At the ML-r2SCAN+rVV10 with HSE06 band edges level, a tetragonal tantalum phosphide (101) contact to tetragonal AgYTe$_{2}$(001) (remark: this method failed a lab check) shows a Schottky barrier to the conduction band of 0.5 eV. According to ML-r2SCAN+rVV10 with HSE06 band edges, the orthorhombic AgCu$_{2}$PS$_{4}$(010)/hexagonal gallium nitride (11-20) heterojunction, coincidence cell 2 has a ΔE$_{v}$ (film relative to the substrate) of 0.8 eV. At the ML-r2SCAN+rVV10 level, hexagonal beryllium oxide (11-20) on tetragonal Hf$_{3}$Te$_{2}$(001) (remark: this method failed a lab check) shows an interfacial work of separation of 0.3 J m-2. According to ML-r2SCAN meta-GGA, Pt2MoMnB4 (space group Pmm2, #25) has a bulk modulus B$_{0}$ of 246 GPa.